Q: What does ML-HSE06 give for the point defect Sn_In in indium sulfide In2S3 [Cc, No. 9] (remark: further charges may be stable)?
A: The transition level above valence band (0/-1) is 1.78 eV.

Q: What does ML-r2SCAN give for intermetallic CrAu12Zn3 [P4/mmm, No. 123]?
A: The plasma frequency is 6.18 eV.

Task: estimate the ML-r2SCAN result for a crystalline Ni3Al electrode on amorphous Al2O3, with 7 interfacial O atoms per nm² (remark: a learned potential made the glass).
Answer: unrelaxed work of separation 3.04 J/m²

Q: What does ML-r2SCAN+rVV10 give for bilayer Ta2Te3 (remark: this method failed a lab check)?
A: The work of separation is 0.352 J/m².

Q: What does ML-r2SCAN+rVV10 give for CaWO4(001) covered by Al(001) (remark: this method failed a lab check)?
A: The work of separation is 0.57 J/m².

Q: What does ML-r2SCAN+rVV10 give for a dilute Al impurity in Bi [C2/m, No. 12]?
A: The heat of solution from its element is 0.59 eV.

Task: estimate the ML-r2SCAN result for Sr2Au3Ag [Pmm2].
Answer: bulk modulus 54 GPa

Task: estimate the ML-r2SCAN+rVV10 result for amorphous Y-B-Si-O (cation ratio Y:B:Si = 49:26:25) (remark: a learned potential made the glass).
Answer: density 3.94 g/cm³

Q: What does ML-r2SCAN give for ZrSc2Pd8 [C2/m]?
A: The formation energy is -0.80 eV per atom.

Q: What does ML-r2SCAN+rVV10 with HSE06 band edges give for ScPO4(100) covered by NiAl(110)?
A: The electron barrier is 1.98 eV.

Task: estimate the ML-HSE06 result for Fe on Sr's site in Sr6SeS5 [C2/m] (remark: further charges may be stable).
Answer: transition level above valence band (+1/0) 0.83 eV

Q: What does ML-HSE06+SOC give for an InAlN (In content 37.5%)/ZnO heterostructure on GaN(0001) (remark: this method failed a lab check)?
A: The hole barrier from the first layer into the second is -0.03 eV.